Estimated by a model fitted to DFT

estimated hybrid DFT (HSE06) predicts that N on O's site next to Sn on Al's site in α-Al2O3 (R-3c) has a pairing energy (isolated defects minus complex) for N_O (q = +3) + Sn_Al (q = +1) -> (N_O-Sn_Al) (q = +4) of -1.12 eV.

ML-hybrid DFT (HSE06) predicts that Mg on the Ge site paired with N on the O site (Mg_Ge–N_O) in quartz-type GeO2 has a pairing energy (isolated defects minus complex) for Mg_Ge (q = 0) + N_O (q = 0) -> (Mg_Ge-N_O) (q = 0) of 2.01 eV.

ML-hybrid DFT (HSE06) gives C on the Zr site paired with Sr on the Hf site (C_Zr–Sr_Hf) in ordered Hf0.5Zr0.5O2 (Pc) (ordered alloy) a pairing energy (isolated defects minus complex) for C_Zr (q = 0) + Sr_Hf (q = -2) -> (C_Zr-Sr_Hf) (q = -2) of 1.09 eV.

ML-hybrid DFT (HSE06) gives substitutional Sb paired with Ni at an interstitial site (Sb_Ge–Ni_i) in Ge a pairing energy (isolated defects minus complex) for neutral defects of -0.07 eV.